DyVW2S8 [P-1] by ML-r2SCAN => Frohlich constant for electrons 0.96
Ga2WN4 [R32] by ML-r2SCAN => Frohlich constant for electrons 1.10
SrMg2Al2N4 [Cm] by ML-r2SCAN => Frohlich constant for electrons 1.22
rhombohedral C8H18F6O6P2S2 [R-3m, rhombohedral] by ML-r2SCAN+rVV10 and r2SCAN => Frohlich constant for electrons 3.9
tetragonal NaBeP [P4/nmm, tetragonal] by ML-r2SCAN => Frohlich constant for electrons 0.97
rhombohedral Cd2TeSe [R3m, rhombohedral] by ML-r2SCAN+rVV10 and r2SCAN => Frohlich constant for electrons 0.305
orthorhombic AgBi3S5 [Pna21, orthorhombic] by ML-r2SCAN => Frohlich constant for electrons 1.22
monoclinic Sb2SiO5 [Pc, monoclinic] by ML-r2SCAN => Frohlich constant for electrons 3.23
beta-LaB5O9 by ML-r2SCAN => Frohlich constant for electrons 16.6
trigonal Li8Ac4Al3InS16 [P3121, trigonal] by ML-r2SCAN => Frohlich constant for electrons 2.48
Sr2Nb2O7 [P21] by ML-r2SCAN => Frohlich constant for electrons 4.0
monoclinic CsRbHf2Co4Se10 [P21, monoclinic] by ML-r2SCAN+rVV10 and r2SCAN => Frohlich constant for electrons 1.90
orthorhombic Ca(OH)2 [P212121, orthorhombic] by ML-r2SCAN => Frohlich constant for electrons 2.70
tetragonal Cd6GeTe8 [P-42m, tetragonal] by ML-r2SCAN+rVV10 and r2SCAN => Frohlich constant for electrons 0.303
Rb2Si3O7 [P63/mmc] by ML-r2SCAN => Frohlich constant for electrons 2.45
triclinic Mg3B2H4C2O4 [P-1, triclinic] by ML-r2SCAN => Frohlich constant for electrons 2.27
orthorhombic FrCsP8N14 [Pca21, orthorhombic] by ML-r2SCAN => Frohlich constant for electrons 1.93
alpha-ZnCl2 by ML-r2SCAN+rVV10 and r2SCAN => Frohlich constant for electrons 2.06
orthorhombic Na2AgSb [Cmcm, orthorhombic] by ML-r2SCAN+rVV10 and r2SCAN => Frohlich constant for electrons 0.59
monoclinic CaMg2Ga2N4 [Cm, monoclinic] by ML-r2SCAN => Frohlich constant for electrons 0.85
monoclinic Ca4ZnTeSe4 [C2/c, monoclinic] by ML-r2SCAN+rVV10 and r2SCAN => Frohlich constant for electrons 1.52
orthorhombic V2RuO3 [I212121, orthorhombic] by ML-r2SCAN+U+rVV10 and r2SCAN+U => Frohlich constant for electrons 0.62
monoclinic Na4(OH)3Br [P21/m, monoclinic] by ML-r2SCAN => Frohlich constant for electrons 3.24
Gd2MoO6 [P212121] by ML-r2SCAN => Frohlich constant for electrons 6.8
zinc-blende BSb by ML-r2SCAN => Frohlich constant for electrons 0.0107
tetragonal Au2Cu2TiS4 [I-42m, tetragonal] by ML-r2SCAN => Frohlich constant for electrons 0.42
Rb4Ce3USe8 [R-3m] by ML-r2SCAN => Frohlich constant for electrons 3.13
KP4N7 [P21/c] by ML-r2SCAN => Frohlich constant for electrons 2.08
Mg2Sb2O7 [Imma] by ML-r2SCAN => Frohlich constant for electrons 1.95
monoclinic ZnB2Se2S2 [C2, monoclinic] by ML-r2SCAN => Frohlich constant for electrons 0.46
trigonal LaTa2AlMoO11 [P3m1, trigonal] by ML-r2SCAN => Frohlich constant for electrons 4.6
tetragonal LiBeP [P4/nmm, tetragonal] by ML-r2SCAN => Frohlich constant for electrons 0.67